The ML-estimated band gap energy of Ti0.3Sn0.7O2 (room temperature) is 2.40 eV.
The ML-estimated band gap energy of In1.61Ga0.39HgSe4 [I-4, tetragonal] (room temperature) is 1.49 eV.
The ML-estimated band gap energy of CaScSi4N7 (room temperature) is 4.24 eV.
The ML-estimated band gap energy of Ce(GaS2)3 (room temperature) is 1.79 eV.
The ML-estimated band gap energy of YAg0.3Cu2.7Se3 (room temperature) is 1.03 eV.
The ML-estimated band gap energy of K2Cd(GeSe3)2 (room temperature) is 1.83 eV.
The ML-estimated band gap energy of CsCe2CuS0.2Se3.8 (room temperature) is 1.48 eV.
The ML-estimated band gap energy of YCuTe1.94O0.06 (room temperature) is 0.71 eV.
The ML-estimated band gap energy of CoGe2O7Pb2 (room temperature) is 2.36 eV.
The ML-estimated band gap energy of Mg0.017Al0.323In0.14Ga1.52O3 [C2/m] (room temperature) is 4.85 eV.
The ML-estimated band gap energy of Mn14.98Fe0.02Si26 (room temperature) is 0.28 eV.
The ML-estimated band gap energy of NaAg3Te2 (room temperature) is 1.03 eV.
The ML-estimated band gap energy of NaZn(NO2)3 (room temperature) is 2.52 eV.
The ML-estimated band gap energy of Li0.2Zn1.48Ge0.52Ga0.8N3 (room temperature) is 2.97 eV.
The ML-estimated band gap energy of Li3GdP2 (room temperature) is 1.21 eV.
The ML-estimated band gap energy of Cs0.1Rb1.9PdSe2 (room temperature) is 1.62 eV.